crystal  functional  remark  electron barrier [eV]
film of TiRe on O-terminated diamond(111)  ML-r2SCAN with HSE06 band edges  this method failed a lab check  3.82
film of TaB2 on AlGaN2(10-10)  ML-r2SCAN with HSE06 band edges  this method failed a lab check  1.49
film of YNi on SiGe(001)  ML-r2SCAN with HSE06 band edges  this method failed a lab check  0.40
film of ZrCu5 on InAlAs2(001)  ML-r2SCAN with HSE06 band edges  this method failed a lab check  0.43
film of ErAu2 on c-BN(001)  ML-r2SCAN with HSE06 band edges  this method failed a lab check; 4f levels left out  3.19
film of VRh3 on GaAs(001)  ML-r2SCAN with HSE06 band edges  this method failed a lab check  0.66
film of Mg2Er on ZnO(10-10)  ML-r2SCAN with HSE06 band edges  this method failed a lab check; 4f levels left out  -0.24
film of PtCoO2 on Ge(111)  ML-r2SCAN with HSE06 band edges  this method failed a lab check  0.36
film of TaV2 on InGaP2(001)  ML-r2SCAN with HSE06 band edges  this method failed a lab check  0.84
film of MoP on Ge(111)  ML-r2SCAN with HSE06 band edges  this method failed a lab check  0.61
film of ZrGe2 on β-Ga2O3(100)  ML-r2SCAN with HSE06 band edges  this method failed a lab check  0.22
MoNi4 on Ge(111)  ML-r2SCAN with HSE06 band edges  this method failed a lab check  0.62
film of NiAl on AlN(10-10)  ML-r2SCAN with HSE06 band edges  this method failed a lab check  2.75
LuSi on β-Ga2O3(100)  ML-r2SCAN with HSE06 band edges  this method failed a lab check  0.01
film of MnCu2Al on GaN(0001)  ML-r2SCAN with HSE06 band edges  this method failed a lab check  0.94
film of CuTe on InP(001)  ML-r2SCAN with HSE06 band edges  this method failed a lab check  0.39